Estimated by a model fitted to DFT

Interstitial barium diffusion in θ-Al2O3 [C2/m] (2+ charge state) was studied in ML-DFT (r2SCAN), where its migration barrier equals 1.29 eV.
The fluorine–manganese complex (F_O–Mn_Mg) in periclase (MgO) was studied in estimated hybrid DFT (HSE06) (remark: shallow levels aren't counted), where its (2+/+) defect level above the top of the valence band equals 1.83 eV.
The germanium–tin complex (Ge_Si–Sn_Si) in 4H-SiC was studied in estimated hybrid DFT (HSE06), where its pairing energy for neutral defects (isolated defects minus complex) equals -0.08 eV.
Within estimated hybrid DFT (HSE06), the fluorine–tin complex (F_O–Sn_Hf) in ferroelectric orthorhombic HfO2 is found to have a pairing energy for (F_O-Sn_Hf)⁺ formed from F_O⁺ + Sn_Hf⁰ (isolated defects minus complex) of 0.13 eV.
Within surrogate hybrid DFT (HSE06), interstitial argon diffusion in wurtzite AlN [P6_3mc] (neutral charge state) is found to have a migration barrier of 1.02 eV.
The fluorine–sodium complex (F_O–Na_i) in wurtzite BeO was studied in ML-estimated hybrid DFT (HSE06), where its pairing energy for (F_O-Na_i)²⁺ formed from F_O⁺ + Na_i⁺ (isolated defects minus complex) equals -0.93 eV.
P on N's site next to interstitial K in h-BN [P63/mmc] was studied in ML-hybrid DFT (HSE06) (remark: shallow levels aren't counted), where its (+/−) defect level above the top of the valence band equals 4.02 eV.
The arsenic–indium complex (As_O–In_Si) in sinoite (Si2N2O) was studied in estimated hybrid DFT (HSE06), where its pairing energy for neutral defects (isolated defects minus complex) equals 1.57 eV.
Interstitial Fe next to interstitial N in zinc-blende GaAs [F-43m] was studied in ML-estimated hybrid DFT (HSE06), where its pairing energy for Fermi level in the middle of the gap (isolated defects minus complex) equals 1.02 eV.
Within ML-estimated hybrid DFT (HSE06), the palladium–palladium complex (Pd_Si–Pd_Si) in diamond cubic Si [Fd-3m] (remark: shallow levels aren't counted) is found to have a (2+/+) defect level above the top of the valence band of 0.05 eV.
Within surrogate hybrid DFT (HSE06), interstitial iodine diffusion in rhombohedral LiTaO3 [R3c] (3+ charge state) is found to have a migration barrier of 1.99 eV.
Within estimated hybrid DFT (HSE06), the gallium–tin complex (Ga_Si–Sn_Si) in alpha-quartz SiO2 [P3_221] is found to have a pairing energy for (Ga_Si-Sn_Si)²⁻ formed from Ga_Si⁻ + Sn_Si⁻ (isolated defects minus complex) of -1.11 eV.